| Crystal | Space group | Functional | Effective mass of holes [m_0] |
|---|---|---|---|
| Li<sub>3</sub>HfTiF<sub>9</sub> | #20 | ML-r²SCAN | 32.3 |